Estimates, from a fitted model

Columns: ML-estimated thermal conductivity [W/(m K)]; ML-estimated bulk modulus [GPa]; ML-estimated shear modulus [GPa]
KF0.98H0.02 (Pbcm) is 4.16 31.1 16
MnTe3As is 1.62 30.3 16
Li2LuYbH8 (I41/a) is 3.62 46.9 36
CsCaNdSe3 (Cmcm) is 1.26 31.2 19
K2TiSO6 is 2.34 55 33
Ag0.98Cu0.02Br is 0.73 38.1 9
Cs4SnI6 is 0.315 9.3 5.0
Zn3Se2Cl2O6 is 1.53 34.5 19
DyInNi2 is 26.3 101 44
SbGeS3 is 1.46 23.5 15
Yb0.12Sc0.88BO3 is 10.6 165 72
Ba0.3Sr0.7Cu1.75Si2 is 28.5 76 52
NbC0.8236Al0.1453 is 18.4 237 140
H2Ti0.92Zr0.08O3 (C2/c) is 2.07 63 35
TbCoSb is 2.17 97 50
CaGeN2 is 13.4 126 64
MgSnAs2 is 5.6 54 24
CdGe0.95Si0.05As2 is 3.77 70 30
KLuB2Cr2O11 is 2.79 41.5 23
CeSAsSe2 is 0.75 48.6 23
RbBiSeO (P4/nmm) is 0.76 36.1 17
Na3VSe4 is 0.84 22.5 7.3
KNd2IrO6 (P21/c) is 2.26 105 40
BaAlCrSeS3 is 0.95 41.8 24